{"formula": "68BaO-25HfO2-7GeO2 glass (mol%)", "xc": "ML-r2SCAN+rVV10", "remark": "a learned potential made the glass", "Young's modulus E [GPa]": 50.4}
{"formula": "rhombohedral LaCe2YNi2RuPt", "sg": "R-3m", "xc": "ML-r2SCAN, quasi-harmonic to first order", "average linear CTE at room temperature (r2SCAN) [10⁻⁶/K]": 10.1}
{"formula": "tetragonal NaZn2AlSe4", "sg": "I-42m", "xc": "ML-GW (G₀W₀@HSE06)", "predicted energy band gap [eV]": 3.51}
{"formula": "orthorhombic Zn2MgTe3 (100) surface", "sg": "Cmc2_1", "xc": "ML-RPBE", "H adsorption energy (RPBE) [eV]": 1.82}
{"formula": "amorphous Sb38Ge13Si14Te35", "xc": "ML-r²SCAN", "remark": "a learned potential made the glass", "static dielectric constant ε_0": 28.5}
{"formula": "monoclinic Ti8IrTe2", "sg": "C2/m", "xc": "ML-r²SCAN", "predicted energy band gap [eV]": 0.00}
{"formula": "monoclinic Sr2HfF8", "sg": "Cm", "xc": "ML-r²SCAN", "formation enthalpy [eV/atom]": -3.92}
{"formula": "PtSi/amorphous HfO2, with 7 O/nm² at the interface", "xc": "ML-r²SCAN", "remark": "a learned potential made the glass", "ideal work of separation with unrelaxed surfaces [J/m²]": 3.44}
{"formula": "Zn0.9375Mg0.0625S0.375Te0.625/Si0.71875Ge0.15625Sn0.125 heterojunction, coherently strained to (001)-oriented Ge", "xc": "ML-HSE06 with spin–orbit coupling", "remark": "this method failed a lab check", "conduction-band edge of the second layer above that of the first layer [eV]": -0.53}
{"formula": "monoclinic Rb2PuO2Cl4", "sg": "C2/m", "xc": "ML-r2SCAN+rVV10", "remark": "without LO-TO splitting", "highest-frequency Γ mode without LO–TO splitting [cm-1]": 1007}
{"formula": "Y3IrSn", "sg": "Cmcm", "case": "Ir migration by the interstitial mechanism, path: the easiest", "xc": "ML-r2SCAN on a learned potential's paths", "E_m [eV]": 0.91}
{"formula": "78SiO2-22BaO glass (mol%)", "xc": "ML-r²SCAN", "remark": "a learned potential made the glass", "form. energy [eV/atom]": -3.00}
{"formula": "single-layer GeSe/ZrTe2", "xc": "ML-r2SCAN+rVV10 with HSE06 band edges", "remark": "this method failed a lab check", "n-type Schottky barrier height [eV]": 1.64}
{"formula": "non-crystalline Zr60Nb40", "xc": "ML-r²SCAN", "remark": "a learned potential made the glass", "energy of formation from the elements [eV/atom]": 0.16}
{"formula": "Mg contact to O-terminated diamond(111)", "xc": "ML-r²SCAN", "interface energy [J/m²]": -5.62}
{"formula": "monoclinic Sr4SiSb2Au", "sg": "P2_1/c", "xc": "ML-r2SCAN and r2SCAN+rVV10", "high-frequency dielectric constant": 10.6}